Learned estimates of DFT results for materials that may not exist (not calculations).

AlB4Rh3Pb4O16 (space group #63) | ML-hybrid DFT (HSE06) | estimated E_gap 2.63 eV
C6F26P2Mn3N8S6 (space group #2) | ML-r²SCAN+rVV10 | conduction-band effective mass 17.2 m₀